Surrogate-model predictions

monoclinic HfO2, Nb-Cu pair (Nb_Hf–Cu_Hf); estimated HSE06 hybrid DFT; binding energy (Cu_Hf (q = -3) + Nb_Hf (q = 0) → (Cu_Hf–Nb_Hf) (q = -3), > 0 is attractive): 0.3 eV
diamond cubic Si [Fd-3m], Ag on Si's site next to Se on Si's site; ML-HSE06 hybrid DFT (remark: shallow levels aren't counted); donor ionization energy (1+/0): 0.72 eV
α-Al2O3 [R-3c], vacancy-Ta pair (Vac_O–Ta_Al); surrogate HSE06 hybrid DFT (remark: shallow levels aren't counted); E(2+/1+) - E_VBM: 4.31 eV
diamond-cubic C [Fd-3m], Zn diffusing interstitially, neutral charge state; ML-predicted r2SCAN meta-GGA; migration barrier: 2.4 eV
A-La2O3, N-As pair (N_i–As_O); ML-estimated HSE06 hybrid DFT; binding energy (E_F at midgap, > 0 is attractive): 1.18 eV
4H-SiC, S-Mg pair (S_C–Mg_C); ML-predicted HSE06 hybrid DFT; binding energy (Mg_C (q = -1) + S_C (q = +2) → (Mg_C–S_C) (q = +1), > 0 is attractive): 1.2 eV
CuAu-I ordered InGaAs2 [P-4m2], S-Mg pair (S_As–Mg_In), chemically ordered alloy; ML-predicted HSE06 hybrid DFT; binding energy (neutral defects, > 0 is attractive): 1.18 eV
molybdenite (MoS2) [P6_3/mmc], vacancy-Sn pair (Vac_S–Sn_Mo); surrogate HSE06 hybrid DFT (remark: shallow levels aren't counted); E(1-/2-) - E_VBM: 0.77 eV
rutile GeO2 [P42/mnm], Mo on Ge's site next to N on O's site; ML-estimated HSE06 hybrid DFT; binding energy (neutral defects, > 0 is attractive): 1.76 eV
cubic GaAs, K-vacancy pair (K_i–Vac_As); estimated HSE06 hybrid DFT; binding energy (E_F at the CBM, > 0 is attractive): 1.07 eV
monoclinic Ga2O3, Mo-C pair (Mo_Ga–C_O); ML-HSE06 hybrid DFT; binding energy (C_O (q = +3) + Mo_Ga (q = +1) → (C_O–Mo_Ga) (q = +4), > 0 is attractive): -0.59 eV
ZB InP, Be-Na pair (Be_i–Na_In); estimated HSE06 hybrid DFT; binding energy (neutral defects, > 0 is attractive): 4.16 eV
monoclinic ZrO2 [P21/c], Mo on Zr's site next to W on Zr's site; ML-estimated HSE06 hybrid DFT; binding energy (Mo_Zr (q = -1) + W_Zr (q = -1) → (Mo_Zr–W_Zr) (q = -2), > 0 is attractive): 0.05 eV
rutile SnO2 [P42/mnm], Lu on Sn's site next to a vacancy of O; estimated HSE06 hybrid DFT (remark: shallow levels aren't counted); E(1+/0) - E_VBM: 2.82 eV
HfZrO4 [Pc], Ga-As pair (Ga_Zr–As_O), chemically ordered alloy; ML-HSE06 hybrid DFT (remark: shallow levels aren't counted); E(6+/4+) - E_VBM: 1.07 eV
ceria (CeO2), Ge on Ce's site next to N on O's site; estimated HSE06 hybrid DFT (remark: shallow levels aren't counted); E(1-/3-) - E_VBM: 3.38 eV
wurtzite GaN, W-C pair (W_Ga–C_Ga); estimated HSE06 hybrid DFT (remark: shallow levels aren't counted); E_CBM - E(2+/1+): 0.6 eV
low quartz (SiO2), Na-Sb pair (Na_i–Sb_Si); ML-HSE06 hybrid DFT (remark: shallow levels aren't counted); E(0/2-) - E_VBM: 7.08 eV